Machine-learning estimates, not calculations

Task: estimate the surrogate r2SCAN+rVV10 result for BaSiN2(010) covered by Rh(100) (remark: this method failed a lab check: work of separation).
Answer: W_sep 0.97 J m-2

Q: What does surrogate r2SCAN+rVV10 give for Ti(0001) on LaInO3(001) (orthorhombic perovskite structure) (remark: this method failed a lab check: a work of adhesion's change between two substrates)?
A: The W_sep is 4.17 J m-2.

Task: estimate the surrogate r2SCAN+rVV10 result for ScAlN2(110) [wurtzite (10-10)] covered by MgGeN2(100).
Answer: W_sep 3.87 J m-2

Q: What does surrogate r2SCAN+rVV10 give for TaO2(100) covered by Ti2O3(0001)?
A: The W_sep is 2 J m-2.

Q: What does surrogate r2SCAN+rVV10 give for Pr(0001) covered by TbMg(100)?
A: The W_sep is 1.94 J m-2.

Task: estimate the surrogate r2SCAN+rVV10 result for Pmmn CuTe(001) on R-3m RbTmS2(0001) (remark: this method failed a lab check: work of separation).
Answer: W_sep 0.25 J m-2

Task: estimate the surrogate r2SCAN+rVV10 result for Sr(111) on OsB2(110) (remark: this method has passed no lab check, and failed one on pairs that react).
Answer: W_sep 2.16 J m-2

Q: What does surrogate r2SCAN+rVV10 give for hexagonal NbN(10-11) covered by TbHg(100)?
A: The W_sep is 3.39 J m-2.

Task: estimate the surrogate r2SCAN+rVV10 result for NaLuS2(10-14) covered by AlP(100).
Answer: W_sep 1.11 J m-2

Q: What does surrogate r2SCAN+rVV10 give for AgLaOS(102) covered by AgBr(100)?
A: The W_sep is 0.91 J m-2.

Task: estimate the surrogate r2SCAN+rVV10 result for Mg(10-10) covered by TmTl(111).
Answer: W_sep 1.6 J m-2

Task: estimate the surrogate r2SCAN+rVV10 result for KBiS2(11-20) covered by NbIr3(100) (remark: this method failed a lab check: work of separation).
Answer: W_sep 2.26 J m-2

Q: What does surrogate r2SCAN+rVV10 give for P63mc MoN(10-10) on Pm-3m NbRh3(100)?
A: The W_sep is 4.95 J m-2.

Q: What does surrogate r2SCAN+rVV10 give for P63/mmc BaNiO3(11-20) on Pnma SrCaGe(100)?
A: The W_sep is 1.89 J m-2.

Task: estimate the surrogate r2SCAN+rVV10 result for P6/mmm AlB2(10-12) on P21/c Co2Al9(001).
Answer: W_sep 3.4 J m-2

Q: What does surrogate r2SCAN+rVV10 give for ThCl4(001) covered by Mo(100) (remark: this method failed a lab check: work of separation)?
A: The W_sep is 1.04 J m-2.